Estimates for ideal, clean interfaces

| Compound | Theory | Remark | Result |
|---|---|---|---|
| tetragonal niobium arsenide (103)/trigonal Co2AlSi2 (0001) interface | surrogate r2SCAN+rVV10 | - | work per unit area to separate the interface into two free surfaces 1.9 J/m2 |
| α-V2C (010)/rhombohedral zinc metagermanate (0001) interface | surrogate r2SCAN+rVV10 | this method failed a lab check: work of separation | work per unit area to separate the interface into two free surfaces 1.97 J/m2 |
| tantalum nitride (11-20) [P-6m2]/AuCu3-type TmIn3 (111) interface | surrogate r2SCAN+rVV10 | - | work per unit area to separate the interface into two free surfaces 2.77 J/m2 |
| cubic LaRu2 (100)/pyrochlore bismuth iridate (100) interface | surrogate r2SCAN+rVV10 | - | work per unit area to separate the interface into two free surfaces 4.38 J/m2 |
| tetragonal thorium oxysulfide (001)/cubic zinc selenide (100) interface | surrogate r2SCAN+rVV10 | - | work per unit area to separate the interface into two free surfaces 0.83 J/m2 |
| B2 YAg (110)/orthorhombic Pt2Ge3 (100) interface | surrogate r2SCAN+rVV10 | - | work per unit area to separate the interface into two free surfaces 2.93 J/m2 |
| ζ-Fe2N-type ditungsten carbide (101)–Al3Sc (111) interface | surrogate r2SCAN+rVV10 | this method has passed no lab check, and failed one on pairs that react | reversible work per unit area to separate the interface into two free surfaces 3.5 J/m2 |
| bcc niobium (110)/trigonal Ag2BaS2 (10-11) interface | surrogate r2SCAN+rVV10 | this method failed a lab check: work of separation | work per unit area to separate the interface into two free surfaces 2.12 J/m2 |
| cubic ScPt3 (111)/cubic YZn (111) interface | surrogate r2SCAN+rVV10 | - | work per unit area to separate the interface into two free surfaces 3.32 J/m2 |
| Fe(110) on TaN-ended TaN(10−11) (tungsten carbide structure) | surrogate r2SCAN+rVV10 | this method has passed no lab check, and failed one on pairs that react | reversible work per unit area to separate the interface into two free surfaces 4.15 J/m2 |
| hexagonal technetium (10-10)/tetragonal Nb3B2 (111) interface | surrogate r2SCAN+rVV10 | - | work per unit area to separate the interface into two free surfaces 5.63 J/m2 |
| Pbcn V2C(110) on I4/mmm NbGa3(101) | surrogate r2SCAN+rVV10 | - | work per unit area to separate the interface into two free surfaces 4.52 J/m2 |